Estimates, from a fitted model

Columns: ML-estimated volume per atom [Å³ per atom]; ML-estimated linear thermal expansion coefficient [10⁻⁶/K]; ML-estimated modulus of rigidity [GPa]; ML-estimated Debye temperature θ_D [K]; ML-estimated highest zone-center phonon frequency [wavenumbers]
CrLiAs$_{2}$O$_{7}$ | 11.61 9.9 47.9 490 970
K0.8Na0.2AlSiO4 | 14.17 12.1 34.1 500 1100
NdCoSbO | 18.57 13.1 46.9 300 440
Cd$_{7}$V$_{4}$H$_{2}$Se$_{2}$O$_{22}$ | 13.10 11.5 27.2 320 1400
FeZnSb$_{3}$ | 21.7 14.0 41.7 260 250
Ga$_{2}$MgTe$_{4}$ | 31.2 9.2 16.2 190 260
AlCaB$_{3}$Te$_{7}$ | 26.6 14.7 15.8 190 710
Co$_{4}$MgCe | 14.67 12.2 37.5 280 310
PdH$_{7}$C$_{4}$SN$_{2}$Cl | 11.64 25.5 7.4 250 3300
Lu$_{2}$Hf$_{2}$O$_{7}$ | 12.70 8.6 97 440 810
ErB2Rh2 | 13.62 7.6 55 310 700
TaTe$_{2}$I$_{6}$ | 39.2 27.6 7.3 110 210
WC$_{4}$O$_{4}$F$_{6}$ | 13.66 25.6 7.8 210 1800
MgSb | 27.2 13.6 23.4 250 240
KCu5Se4I3Br | 26.3 21.8 12.2 170 240
SrH$_{5}$C$_{5}$IN$_{3}$O$_{2}$ | 13.24 23.4 8.5 240 3100